Formula	Space group	Method	Remark	Predicted band gap [eV]
Nd2Cu4Si4PtW	I4/mmm	ML-DFT-r2SCAN	4f levels left out	0.00
C₂₁H₁₉N₃O₄	P1	ML-r²SCAN+rVV10	-	2.50
BaAu2P2	P4/nmm	ML-DFT-r2SCAN	-	0.00
C1 Ga1 N5 Sr4	P-1	ML-DFT-r2SCAN	-	1.88